# Predictions of a model fitted to DFT

| Formula | Symmetry | System | Method | Remark | Result |
|---|---|---|---|---|---|
| Sc2O3 | C2/m | Zr on Sc's site | ML-r2SCAN with HSE06 band edges | further charges may be stable | donor level (+/0) above E_v 4.73 eV |
| amorphous Si56Pb27Ti17 oxide | - | - | ML-r2SCAN+rVV10 | a learned potential made the glass | material density 4.26 g/cm³ |
| rhombohedral AgGeMnS | R3m | antisite Ag on the Ge sublattice | ML-HSE06 | further charges may be stable | acceptor level (0/-) above E_v 0.34 eV |
| amorphous 43SiO2·32TiO2·25SrO | - | - | ML-r2SCAN | a learned potential made the glass | static dielectric constant 11.0 |